Estimates, from a fitted model

Columns: ML-estimated Debye temperature [K]; ML-estimated modulus of rigidity [gigapascals]; ML-estimated average atomic volume [Å³]; ML-estimated melting point T_m [kelvin]
gadolinium zirconium aluminum chloride GdZr3AlCl10 210 13.7 25.6 944
Ba-Na-Pt compound Ba0.3Na0.7Pt5 250 72 17.15 1781
potassium cadmium iodide K2CdI4 110 5.2 42.5 678
CoRuFeSn 330 69 14.02 1455
lanthanum cobalt boride LaCo3B 340 56 13.33 1546
YbGe2Rh3 340 76 16.30 1853
GdNi2Ge2As 310 54 16.35 1376
lithium scandium manganese germanide Li3Sc3Mn2Ge4 380 51 16.33 1451
Hf-Pt-Ga compound HfPt2Ga4 270 58 16.28 1407
hafnium zirconium silicide Hf0.96Zr0.04Si2 470 100 16.22 1980
Pr0.95Sm0.05 150 15.1 34.6 1155
sodium iron phosphide NaFeP 380 37.4 16.54 1290
tantalum zirconium carbide Ta0.97Zr0.03C 590 220 11.04 4047
strontium cobalt ruthenium oxide SrCo3Ru4O12 500 79 10.43 1558
NdGa4Co 350 57 17.52 1228
Co9Mn4Au2 350 71 12.70 1515